Estimated by a model fitted to DFT

Within ML-estimated r2SCAN+rVV10, tetragonal AgInSe2 (101)/cubic Ar (111) is found to have a work of separation of 0.15 J/m².
Within ML-estimated r2SCAN+rVV10, P63/mmc Ru(0001) on R-3c PrAlO3(0001) (remark: this method failed a lab check: work of separation) is found to have a work of separation of 1.36 J/m².
fcc Co (111)/SiC (100) [F-43m] was studied in ML-estimated r2SCAN+rVV10 (remark: this method failed a lab check: work of separation), where its work of separation equals 5.61 J/m².
I4/mmm Y2BiO2(001) on P63/mmc Ti2GaN(10-11) was studied in ML-estimated r2SCAN+rVV10, where its work of separation equals 2.01 J/m².